# Predictions of a model fitted to DFT for possibly hypothetical materials (not first-principles results)

According to ML-r²SCAN, the (001) surface of LiSr2Al5O10 (space group P21/m) has a VBM depth below vacuum of 5.42 eV.
According to ML-r²SCAN+U, the (021) surface of Mg3NiO4 (space group Cmmm) has a VBM depth below vacuum of 4.99 eV.
According to ML-r²SCAN, the (010) orthorhombic TbBS3 surface (space group Pna21, orthorhombic) (remark: 4f levels left out) has a VBM depth below vacuum of 6.44 eV.
According to ML-r²SCAN, the (010) monoclinic Mg5Se8 surface (space group C2/m, monoclinic) has a VBM depth below vacuum of 5.29 eV.
According to ML-r²SCAN, the (010) surface of AgGaOS (space group Cc) has a VBM depth below vacuum of 6.12 eV.
According to ML-r²SCAN+rVV10, the (310) surface of HgCdBeTe3 (space group C2221) has a VBM depth below vacuum of 5.43 eV.
According to ML-r²SCAN, the (30-2) surface of HfZrNi2Sn2 (space group P21/c) has a VBM depth below vacuum of 4.18 eV.
According to ML-r²SCAN+rVV10, the (301) cubic CsNaSiHgS4 surface (space group I213, cubic) has a VBM depth below vacuum of 4.89 eV.
At the ML-r²SCAN+rVV10 level, the (21-30) hexagonal SrTa4O11 surface (space group P6322, hexagonal) shows a VBM depth below vacuum of 6.94 eV.
According to ML-r²SCAN, the (10-17) rhombohedral La2GaO2Se2 surface (space group R-3m, rhombohedral) has a VBM depth below vacuum of 4.44 eV.
At the ML-r²SCAN level, the (010) orthorhombic Ag3SbSe4 surface (space group Pmn21, orthorhombic) shows a VBM depth below vacuum of 5.45 eV.
At the ML-GGA-PBEsol level, the (301) facet of orthorhombic CCdZnO2(PO4) (space group Pnma, orthorhombic) shows a VBM depth below vacuum of 6.63 eV.